Values estimated by a neural network.

When Ca10Mg14Ti7V3O43 (space group Cm, monoclinic) is calculated with ML-r2SCAN+U (remark: without LO-TO splitting), the highest Γ-point phonon frequency is 754 cm⁻¹.
We ran ML-HSE06 on Ti3TeO8 (space group P2/c) (remark: without LO-TO splitting) and found that its highest Γ-point phonon frequency is 859 cm⁻¹.
We ran ML-r2SCANh on NbFeHgWO8 (space group P-1, triclinic) (remark: without LO-TO splitting) and found that its highest Γ-point phonon frequency is 928 cm⁻¹.
We ran ML-r2SCAN on LiLa2NpO6 (space group P21/c) (remark: without LO-TO splitting) and found that its highest Γ-point phonon frequency is 634 cm⁻¹.